Estimated by a model fitted to DFT

compound & method & remark & result \\
\hline
cubic Al(111) grown on orthorhombic TiGe$_{2}$(010) & ML-estimated r2SCAN+rVV10 & - & work of interfacial separation 2.09 J/m2 \\
rhombohedral Y$_{2}$C(0001) grown on monoclinic Co$_{2}$Al$_{9}$(001) & ML-estimated r2SCAN+rVV10 & - & work of interfacial separation 2.64 J/m2 \\
orthorhombic Zr$_{3}$AlN(010) grown on trigonal Ti$_{2}$O(0001) & ML-estimated r2SCAN+rVV10 & - & work of interfacial separation 3.8 J/m2 \\
cubic ZnSe$_{2}$(110) grown on trigonal SnS$_{2}$(0001) & ML-estimated r2SCAN+rVV10 & - & work of interfacial separation 0.22 J/m2 \\
cubic ThTe(110) grown on tetragonal MnPt(101) & ML-estimated r2SCAN+rVV10 & - & work of interfacial separation 2.46 J/m2 \\
cubic Fe$_{4}$N(110) grown on orthorhombic V$_{6}$Si$_{5}$(011) & ML-estimated r2SCAN+rVV10 & - & work of interfacial separation 3.65 J/m2 \\
hexagonal TiB$_{2}$(0001) grown on tetragonal IrO$_{2}$(101) & ML-estimated r2SCAN+rVV10 & - & work of interfacial separation 6.78 J/m2 \\
hexagonal PtSb(10-10) grown on orthorhombic ScAlN$_{2}$(110) [wurtzite (10-10)] & ML-estimated r2SCAN+rVV10 & this method failed a lab check: work of separation & work of interfacial separation 1.19 J/m2 \\
P4/mmm MnPt(101) on P-6m2 MoP(10-11) & ML-estimated r2SCAN+rVV10 & - & work of interfacial separation 3.41 J/m2 \\
Ce(111) on top of Pd$_{2}$Si(11−21) & ML-estimated r2SCAN+rVV10 & this method has passed no lab check, and failed one on pairs that react & work of separation (WoS) 2.91 J/m2 \\
tetragonal Nb$_{5}$Te$_{4}$(110) grown on cubic Cs$_{2}$PbCl$_{6}$(100) & ML-estimated r2SCAN+rVV10 & this method failed a lab check: work of separation & work of interfacial separation 0.36 J/m2 \\
hexagonal Tm(10-10) grown on orthorhombic V$_{6}$Si$_{5}$(011) & ML-estimated r2SCAN+rVV10 & - & work of interfacial separation 3.19 J/m2 \\
cubic LaPt$_{2}$(100) grown on cubic LaMg(110) & ML-estimated r2SCAN+rVV10 & - & work of interfacial separation 2.42 J/m2 \\
cubic Ta(100) grown on tetragonal ZrGeO$_{4}$(112) & ML-estimated r2SCAN+rVV10 & this method failed a lab check: work of separation & work of interfacial separation 3.55 J/m2 \\
hexagonal Pt$_{2}$Ge(10-11) grown on cubic Ag$_{2}$O(110) & ML-estimated r2SCAN+rVV10 & this method failed a lab check: work of separation & work of interfacial separation 2.02 J/m2 \\
tetragonal CuAl$_{2}$(101) grown on orthorhombic RuB$_{2}$(100) & ML-estimated r2SCAN+rVV10 & - & work of interfacial separation 3.26 J/m2 \\